# Estimates from a network trained on simulations for possibly hypothetical materials

Calculations on amorphous Hf40Al30La30 oxide with ML-r2SCAN+rVV10 (remark: a learned potential made the glass) yield a ΔE_form of -3.62 eV atom⁻¹.